A fitted model's guesses for known or invented materials (not simulated directly).

We ran ML-r²SCAN+rVV10 with HSE06 band edges on the NaF (100)/Ca₂Al₂O₅ (010) heterointerface and found that its valence band offset ΔEv (positive if lower in the substrate) is -3.33 eV. We ran ML-r²SCAN+rVV10 with HSE06 band edges on the Te (101̄0)/HfS₂ (0001) heterointerface and found that its valence band offset ΔEv (positive if lower in the substrate) is 1.71 eV.